Machine-learning estimates, not calculations

Compound, Theory, Remark, Work of separation [J/m^2]
ScGe2 (021) (Cmcm) on ZrSi2 (021) (Cmcm), surrogate r²SCAN+rVV10, -, 2.92
P63/mmc NbSe2(0001) on I41/amd LuVO4(100), surrogate r²SCAN+rVV10, this method failed a lab check: work of separation, 0.4